Surrogate-model predictions for materials that may not exist (not first-principles results)

crystal, space group, functional, remark, result
In2Tl2LaO7, P-6, ML-r²SCAN, -, estimated electronic band gap 0.00 eV
fcc Al(111)/rock-salt KI(110), -, ML-r²SCAN+rVV10, this method failed a lab check, work of separation per unit area 0.26 J m⁻²